## GdAsO3 [C2/c]
ML-r2SCAN results
maximum atomic magnetic moment μ_max: 6.9 μB

## orthorhombic ErMg2GdO5 [Cmc21, no. 36]
ML-r2SCAN+U results
remark: 4f moments left out
energy gain of the FM state over the most stable alternative spin configuration: -2 meV per magnetic atom

## rhombohedral SnTe42Pd2Pt8Au7 [R-3, no. 148]
ML-r2SCAN results
ratio of absorption cross-section to particle volume for a small sphere suspended in water at wavelengths of 400 to 700 nm: 13.2 μm²/μm³

## triclinic LiBi2Cl7 [P-1, no. 2]
ML-r2SCAN+rVV10 shifted to the HSE06 gap results
long-wavelength refractive index: 2.04

## tetragonal VCu2 [I4/mmm, no. 139]
ML-r2SCAN results
speed of sound (longitudinal): 5.32 km/s

## orthorhombic Sr5P2OS [Cmc21, no. 36]
ML-r2SCAN+rVV10 results
glass limit of κ_lat: 0.606 W/mK

## orthorhombic calcium titanium oxide (CaTiO3) [Pnma, no. 62]
ML-r2SCAN results
valence-band separation E_v1 − E_v2: 0.000 eV

## monoclinic Bi4MnTe7 [C2/m, no. 12]
ML-r2SCAN+rVV10 and PBEsol+U results
total infrared intensity: 5850 km/mol

## tetragonal Ti5Co2Au [I4/mmm, no. 139]
ML-r2SCAN results
D_calc: 7.61 g/cc

## triclinic Nb2Cr2TeSe4O18 [P-1, no. 2]
ML-r2SCAN+U results
splitting between the lowest CB and the next like-spin CB: 0.05 eV

## trigonal Ta4Mn2AuCo6 [P-3m1, no. 164]
ML-r2SCAN results
maximum atomic magnetic moment μ_max: 3.06 μB

## trigonal BeAs2O6 [P-31m, no. 162]
ML-r2SCAN results
largest gap in the vibrational density of states (VDOS): 0 cm⁻¹